To the reader: each result here is what a machine-learned model estimates the named functional would give, not a calculation or measurement. Some random noise has been added.

ML-HSE06 predicts the defect-defect binding energy for the first-neighbour pair formed by one Bi atom in place of a host O atom and a single Fe atom replacing Ga in β-Ga2O3 (remark: all defects neutral) to be 0.74 eV.
Estimated neutral-state binding energy for Ag substituting for Ge adjacent to a single Al atom replacing Ge in rutile GeO2 (ML-HSE06): 0.3 eV.
For a complex of C at a site normally held by O and a single Li interstitial at nearest-neighbour separation in rutile SnO2, we find the ML-HSE06 association energy (energy released on pairing, with all species neutral) to be 1.4 eV.
For reference, the ML-HSE06 defect-defect binding energy for a defect pair in HfZrO4 (Pc) with a single Cr atom replacing Zr next to C at an interstitial site (remark: all defects neutral) is 2.7 eV.
System: the first-neighbour pair formed by one O atom in place of a host F atom and one As atom in place of a host F atom in CaF2; functional: ML-HSE06; association energy (energy released on pairing, with all species neutral): 2.5 eV.
Our ML-HSE06 estimate of the complex binding energy (sum of the two neutral formation energies minus that of the neutral pair) for 3C-SiC with the Nb_i defect sitting right next to an extra Ag atom between lattice sites is 2.6 eV.
Entry for a single Te atom replacing N as a nearest neighbour of a single Ti interstitial in β-Si3N4: ML-HSE06 binding energy (separated minus paired, all defects neutral) = -0.6 eV.
Question: For vanadium at an interstitial site and Ba at a site normally held by B in adjacent positions in the BAs lattice (remark: all defects neutral), what is the pair binding energy in ML-HSE06? Answer: 2.4 eV.
The defect-pair binding energy (all species neutral, positive for attraction) that ML-HSE06 assigns to C substituting for O directly beside the B_Al substitutional defect in θ-Al2O3 is 0.4 eV.
Based on ML-HSE06, the pairwise binding energy for the Bi_O substitutional defect immediately neighbouring As substituting for O in SnO2 (remark: all defects neutral) is estimated at 0.3 eV.
In the case of the first-neighbour pair formed by an extra H atom between lattice sites and the Be_Zn substitutional defect in ZnTe, the neutral-state binding energy from ML-HSE06 is about 0.9 eV.
We consider the nearest-neighbour configuration of an extra Cr atom on the monolayer and one F atom adsorbed on the sheet in monolayer WSe2 (remark: all defects neutral), for which the ML-HSE06 pairwise binding energy is 3.3 eV.
For rutile GeO2 with Al substituting for Ge sitting right next to Sc substituting for Ge, the binding energy (cost of moving the two defects far apart, all species neutral) at the ML-HSE06 level of theory is -0.1 eV.
If you need the neutral-pair binding energy (positive when the pair is more stable than its separate neutral parts) for the Hf-on-Ti substitution with the Co_Ti substitutional defect as its nearest neighbour in anatase TiO2, ML-HSE06 gives 0.4 eV.
Q: What is the ML-HSE06 pair binding strength (energy by which the neutral pair lies below its separate neutral constituents) for substitutional Hf on the Ga site paired with a vacant As site at nearest-neighbour distance in InGaAs2 (P-4m2)? A: 0.5 eV.
Here the binding energy (neutral pair relative to its separate neutral parts, positive if bound) for one Ru atom in place of a host Si atom with an interstitial Ru atom as its nearest neighbour in 4H-SiC is given by ML-HSE06 as about 2.8 eV.
For the 1NN complex of one Sb atom in place of a host O atom with Bi occupying one O site in Ga2O3, the pair dissociation energy (energy needed to split the neutral pair into isolated neutral defects) expected from ML-HSE06 is about -0.42 eV.
